Surrogate-model predictions for real and hypothetical materials (not calculations)

With ML-r2SCAN+rVV10, we obtain for the Mg(0001)–Bi2Se3 monolayer interface an unrelaxed separation energy per unit area of 2.07 J/m^2.
With ML-r2SCAN+rVV10, we obtain for the VTe2–SnO monolayer interface an unrelaxed separation energy per unit area of 0.23 J/m^2.